Surrogate-model predictions

We ran ML-predicted r2SCAN+rVV10 on the cubic VN (100)/tetragonal NbP (001) interface and found that its work of separation is 3.34 J/m².